crystal  symmetry  case  method  energy to exchange two nearby atoms [eV]
Cu2HgRuSe4  P2/m  Hg and Ru on each other's sites, charge: 0  ML-r²SCAN+rVV10  1.72
Sc2Fe3Zn  P63/mmc  Fe and Zn on each other's sites, charge: 0  ML-r2SCAN  0.25
La7Se10  I-4, tetragonal  La–Se antisite pair, charge: 0  ML-r²SCAN+rVV10  6.02
CaCuAs  P63/mmc  As and Cu on each other's sites, charge: 0  ML-r2SCAN  2.92
Ga2Cd2P2SeS  Imm2, orthorhombic  Cd–Ga antisite pair, charge: 0  ML-r²SCAN+rVV10  0.65
GaMn6O8  Fm-3m, cubic  Ga–Mn antisite pair, charge: 0  ML-r2SCAN  0.95
NaGaO2  P63/mmc  Na and Ga on each other's sites, charge: 0  ML-r2SCAN  2.67
ScLaO3  Pnma, orthorhombic  Sc–La antisite pair, charge: 0  ML-r2SCAN  3.34
TiCuAgSe3  P2_1/m, monoclinic  Ti–Cu antisite pair, charge: 0  ML-r²SCAN+rVV10  1.50
SnP  I4mm  P and Sn on each other's sites, charge: 0  ML-r2SCAN  1.15
Ga3InN4  Cm, monoclinic  Ga–In antisite pair, charge: 0  ML-r2SCAN  -0.53
GaAgY  Pnma, orthorhombic  Ga–Ag antisite pair, charge: 0  ML-r2SCAN  0.31
AlGa3Ag4Y2  P-4m2, tetragonal  Al–Ga antisite pair, charge: 0  ML-r2SCAN  -0.13
Co4GeSi3  R3, rhombohedral  Ge–Si antisite pair, charge: 0  ML-r2SCAN  0.01
Co4MgGe6  I-42m, tetragonal  Mg–Co antisite pair, charge: 0  ML-r2SCAN  2.46
Rh2RuAl  Fm-3m  Al and Ru on each other's sites, charge: 0  ML-r2SCAN  0.23